These calculated values have been blurred a little, so none is exact.

For reference, the approximate r²SCAN 3D migration energy Em (upper bound) for Sᵢ migration in rhombohedral yttrium oxyfluoride (doubly positive) (remark: In r2SCAN a form with the displaced host atom further from the guest, or the host further rearranged, lies up to 0.6 eV below the lowest compact form; In r2SCAN the search met a form with two or more host atoms on other elements' sites, 2.3 eV under the path's top) is 3.07 eV.
This section concerns Sbᵢ migration in α-quartz germanium dioxide (triply positive), whose 3D migration energy Em (upper bound) in approximate r²SCAN is 1.44 eV.
If approximate r²SCAN is used for H migration by the interstitial mechanism in HfZrO4 (Pc, ordered ferroelectric, charge -1), the resulting 3D migration energy Em (upper bound) is about 1.94 eV.
Evaluating the 3D migration energy Em (upper bound) for Li migration by the interstitial mechanism in SiC (P63mc, 4H, charge +1) with approximate r²SCAN gives 1.9 eV.
Property: 3D migration energy Em (upper bound); system: Oᵢ migration in 4H-silicon carbide (net charge 0); approximate r²SCAN value: about 2.96 eV.
The approximate r²SCAN result for the 3D migration energy Em (upper bound) of Alᵢ migration in ordered ferroelectric HZO (triply positive) is 3.7 eV.
The table lists the approximate r²SCAN upper-bound migration energy Em parallel to the (0 0 1) plane for diffusion of the Sn_Ga-v_Ga complex in β-gallium oxide (doubly negative) (remark: r2SCAN's barrier changed by -0.33 eV from the smaller supercell to the larger, so it may not be converged in the cell's size) as 3.8 eV.
Note on Niᵢ migration in polar orthorhombic hafnium oxide (doubly positive, unpaired electrons: 2): 3D migration energy Em (upper bound) with approximate r²SCAN is 3.58 eV.
We report the approximate r²SCAN 3D migration energy Em (upper bound) for Liᵢ migration in β-gallium oxide (singly positive) as about 1.63 eV.
Q: What is the approximate r²SCAN 3D migration energy Em (upper bound) for Mg migration by the vacancy mechanism in Ti (P63/mmc, hcp, on Ti's site, paired with a vacancy of Ti)? A: 0.62 eV.
Going by approximate r²SCAN, the 3D migration energy Em (upper bound) for Moᵢ migration in θ-alumina (doubly positive, unpaired electrons: 2) should be about 2.48 eV.
